crystal & space group & system & functional & ionization energy [eV] \\
\hline
(001) tetragonal Ag1 Al3 Sb2 Te2 surface & #115 & from the bulk band edges & ML-HSE06 hybrid DFT & 5.04 \\